Machine-learning estimates, not calculations

Crystal  Method  Remark  Work of separation [J/m^2]
Na(110) on VSi2(11−21) (C40 structure)  surrogate r²SCAN+rVV10  this method has passed no lab check, and failed one on pairs that react  1.07
tetragonal Nb₅Te₄(110)/CsCl-type HoHg(111)  surrogate r²SCAN+rVV10  -  1.49
I4/mcm Ta2Si(112) on I41/a HfGeO4(103)  surrogate r²SCAN+rVV10  this method failed a lab check: work of separation  3.33
tetragonal CoSn₂(101)/delafossite PtCoO₂(011̄2)  surrogate r²SCAN+rVV10  -  1.79
P-3m1 SnSe2(0001) on Fm-3m LiF(100)  surrogate r²SCAN+rVV10  -  0.23
Sn(100) on AlF3(10−10) (rhombohedral trifluoride structure)  surrogate r²SCAN+rVV10  this method failed a lab check: a work of adhesion's change between two substrates  0.22
P63/mmc Mg(10-11) on Cmc21 Ag2GeS3(010)  surrogate r²SCAN+rVV10  this method failed a lab check: work of separation  1.65
orthorhombic Ca₂SnO₄(111)/rhombohedral SrCN₂(011̄2)  surrogate r²SCAN+rVV10  -  0.85
Sr(111) deposited on NiSi(011)  surrogate r²SCAN+rVV10  this method has passed no lab check, and failed one on pairs that react  2.23
Fm-3m KF(100) on Pnma SrHfO3(010)  surrogate r²SCAN+rVV10  -  0.85
B2 TbMg(111)/monoclinic SrAl₄O₇(100)  surrogate r²SCAN+rVV10  this method failed a lab check: work of separation  1.8
cubic Rb₂SnCl₆(111)/cubic Rb₂PbCl₆(111)  surrogate r²SCAN+rVV10  -  0.31
cubic LaCd(110)/orthorhombic SrZnO₂(100)  surrogate r²SCAN+rVV10  this method failed a lab check: work of separation  1.72
bcc W(110)/orthorhombic CaTiO₃(100)  surrogate r²SCAN+rVV10  this method failed a lab check: work of separation  2.24
cubic Fe(110)/β-W(110)  surrogate r²SCAN+rVV10  -  5.01
Pnma YScO3(100) on Cmc21 ZrGeTe4(010)  surrogate r²SCAN+rVV10  -  0.39
Pm-3m MgAg(111) on Pm-3m HfIr3(111)  surrogate r²SCAN+rVV10  -  2.99
CrB-type NiB(010)/monoclinic Li₃TaO₄(001)  surrogate r²SCAN+rVV10  this method failed a lab check: work of separation  1.6
rhombohedral Pt₃Te₄(0001)/CsCl-type HoHg(111)  surrogate r²SCAN+rVV10  -  2.04
fcc Au(110)/P-AuBr(001)  surrogate r²SCAN+rVV10  this method failed a lab check: work of separation  0.5
Co(0001) deposited on NaTaO₃(010)  surrogate r²SCAN+rVV10  this method failed a lab check: a work of adhesion's change between two substrates  0.55
Au(001) deposited on PbWO₄(101)  surrogate r²SCAN+rVV10  this method failed a lab check: a work of adhesion's change between two substrates  0.54
monoclinic Nb₂Se₃(101̄)/δ-Ni₂Si(100)  surrogate r²SCAN+rVV10  -  1.6
cubic TiIr₃(111)/β-Ta₂N(0001)  surrogate r²SCAN+rVV10  -  6.23